Ti4NbO5 (space group P4/mmm) by ML-HSE06 -> estimated bandgap 0.0 eV
ScSe4 (space group P4/mmm) by ML-r2SCAN+rVV10 -> E_form -0.8 eV/atom
Mg2ZrCu (space group I4/mmm) by ML-r2SCAN -> E_form 0.0 eV/atom
fcc Al, dilute Nb solute by ML-r2SCAN -> E_sol relative to the pure solute element -1.1 eV